README: all listed values are machine-learned estimates of what the stated method would give and should not be cited as calculations or measurements. Some random noise has been added.

The estimated HSE06 prediction for the binding energy (positive = bound) for neutral defects of Cd on Si's site next to Sn on Si's site in zinc-blende SiGe (F-43m, an ordered alloy) is 0.5 eV.
Within the estimated HSE06 approximation, the binding energy (positive if they attract) (between neutral defects) for a silver–lithium defect pair (Ag_i–Li_i) in zinc-blende SiGe (long-range-ordered alloy) takes the value 0.8 eV.
Here the binding energy (positive if they attract) (between neutral defects) for interstitial Pt next to interstitial Ru in diamond-cubic Ge (Fd-3m) is given by estimated HSE06 as about 1.07 eV.
If estimated HSE06 is used for diamond cubic Si (No. 227) containing the Fe interstitial attached to a dopant-vacancy complex of composition In4V, the resulting attachment energy (one extra neutral interstitial joining a neutral cluster, positive if bound) is about 1.98 eV.
Turning to a scandium dopant on a silicon site neighboring a vanadium dopant on a silicon site in zinc-blende Si0.5Ge0.5 (an ordered alloy), the estimated HSE06 association energy (neutral pair from neutral constituents, positive means attraction) amounts to about 1.2 eV.
In this work, the stepwise interstitial binding energy for the complex formed when an extra Al atom between lattice sites joins the dopant-decorated vacancy Be2V in diamond cubic Si (Fd-3m) (remark: all defects neutral) at the estimated HSE06 level is about 3.9 eV.
Question: For Fᵢ-Znᵢ in zinc-blende Si₀.₅Ge₀.₅ (ordered alloy), what is the binding energy of the complex (positive means attraction) for neutral defects in estimated HSE06? Answer: about 1.15 eV.
Within estimated HSE06, the binding energy (neutral defects, energy released on pairing) for a defect pair of a substitutional sodium dopant and a substitutional titanium dopant (NaSi–TiSi) in diamond cubic silicon comes to 2.1 eV.
Within estimated HSE06, the pairing energy for neutral pair from neutral constituents (> 0 is attractive) for a vacancy of Ge next to interstitial Mo in diamond-cubic Ge (Fd-3m) comes to 2.7 eV.
Checked the estimated HSE06 stepwise interstitial binding energy for one Ag atom in an interstitial position added to a vacancy decorated with four Te on adjacent substitutional sites in Ge (germanium) (remark: all defects neutral) and got 1.4 eV.
This section concerns a missing Ge atom neighboring an interstitial Ta atom in zinc-blende Si<sub>0.5</sub>Ge<sub>0.5</sub> (No. 216, ordered alloy phase), whose binding energy E<sub>b</sub> for neutral pair from neutral constituents (energy released on pairing) in estimated HSE06 is 2.22 eV.
